Estimates, from a fitted model

For each compound: ML-estimated band gap [eV]; ML-estimated characteristic Debye temperature [kelvins]
KAg0.04Cu2.96S2, 1.4 250
Al₁.₉Ga₀.₁Te₃, 1.8 200
LaBiAs₂O₈, 3.9 350
K₂Hg₃S₄, 2.5 160
Rb₂SeI₆, 1.3 110
Cs5BiO4, 2.4 130
H₃C₁₂N₁₃, 4.2 390
Nb1.4Ta0.6Sn2O7, 2.5 350
Ag2CdSiS4 (Pmn21), 2.7 230
Mg₂Se₃O₈, 4.9 380
ZrAsF, 1.0 350
Mo0.04W0.96S2, 2.1 260
Ca0.05Ba1.95MgMoO6, 2.7 470
RbAg₂GaO₃, 2.4 200
TlBiSeTe, 0.05 160
K6PS5Br, 3.3 200
Mg₀.₈Zn₀.₂Ga₂O₄, 5.2 600
Na₄BeP₂, 1.9 330
K1.8Rb1.2B6ClO10, 6.7 450
Rb₀.₈₅Cs₀.₁₅F, 9.9 220
Ba2MnGe2O7, 3.6 330
Zr₀.₆Ti₀.₄S₃, 1.5 310
CsCl₀.₉I₀.₁, 7.4 160
Nd₁₂GeO₂₀, 5.1 390
Er₆Pb₆S₁₇, 1.5 220
Y0.27Ho0.73N, 1.7 500
CuH₆Br₂N₂, 2.7 230
Ba5Ce2Zn6Sb6P4, 0.28 230
Ag₂Be₄B₄S₁₁, 3.4 370
SrLi₂SiSe₄, 3.3 250
K₄MgHg₆S₉, 2.3 160
CsLi₂TeS₆, 2.2 210